Estimates, from a fitted model

# ML-estimated polycrystalline shear modulus [GPa]; ML-estimated bulk modulus B [GPa]; ML-estimated thermal conductivity [W/(m K)]; ML-estimated formation enthalpy [eV/atom]
Ge<sub>0.93</sub>Ni<sub>0.07</sub> | 41.0, 78, 21.4, -0.01
CoSbCu<sub>2</sub> | 45.5, 120, 31.5, -0.01
NaHfSe2 (R-3m) | 29.9, 55, 7.9, -1.52
CaZrO<sub>0.91</sub>S<sub>2.09</sub> | 44.8, 90, 2.15, -2.54
LuGaO<sub>3</sub> | 84, 190, 9.9, -3.11
Ti<sub>0.885</sub>Cr<sub>0.112</sub>S<sub>0.0001</sub>O<sub>0.0017</sub> | 41.1, 110, 10.2, 0.00
Al0.8Co6.27Pt0.05W0.88 | 102, 210, 19.6, -0.10
Sc<sub>0.4</sub>Pt<sub>3</sub>Pd<sub>0.6</sub> | 79, 240, 42.0, -0.43
SrLa2Ga2O7 | 74, 140, 2.51, -3.10
Ta<sub>10</sub>AlN<sub>2</sub> | 100, 240, 9.5, -0.49
Mg<sub>3</sub>As<sub>1.98</sub>Te<sub>0.02</sub> | 25.4, 52, 3.28, -0.76
Ni<sub>0.9</sub>Cr<sub>0.1</sub> | 90, 200, 44.1, -0.01
SiPt<sub>3</sub> | 67, 240, 5.4, -0.59
ScTi6SiC4 | 131, 160, 26.0, -0.92
AsSi0.08P0.92 | 23.9, 35, 4.72, -0.04
Ba<sub>2</sub>YbAl<sub>2</sub>F<sub>13</sub> | 32.6, 56, 1.87, -4.07
HfC0.9186O0.0484 | 195, 250, 34.3, -1.17
DyNa3Si3H2O10 | 31.2, 59, 1.42, -2.74
Cs<sub>2</sub>RbI<sub>3</sub> | 6.6, 12, 0.79, -1.78
CrCo<sub>0.94</sub>Ir<sub>0.06</sub>Ni | 93, 190, 23.0, 0.00
Tb<sub>2</sub>SrGa<sub>2</sub>O<sub>7</sub> | 77, 160, 2.84, -3.14
Pt<sub>0.5</sub>Au<sub>0.5</sub> | 51, 230, 124, 0.03
SrTb<sub>2</sub>Sc<sub>2</sub>O<sub>7</sub> | 83, 160, 1.89, -3.80
La<sub>3</sub>Al<sub>19</sub>Ni<sub>5</sub> | 59, 90, 25.6, -0.49
ZnGa<sub>1.01</sub>Al<sub>0.99</sub>O<sub>4</sub> | 95, 200, 8.1, -2.63
dihydrogen selenide | 4.39, 7.9, 4.19, -0.06
Gd2SrIn2O7 | 67, 150, 2.06, -2.92
Fe<sub>11.16</sub>Mo<sub>0.84</sub>Y | 71, 140, 10.6, -0.02
Ni<sub>50</sub>Ti<sub>34.99</sub>Cu<sub>0.01</sub>Hf<sub>15</sub> (No. 11) | 45.4, 150, 10.5, -0.41
barium phosphide | 16.7, 34, 0.98, -1.18
Ta<sub>0.7</sub>V<sub>0.3</sub>C<sub>0.99</sub> (No. 225) | 214, 320, 26.5, -0.68
RbPbF3 | 13.5, 34, 1.00, -2.58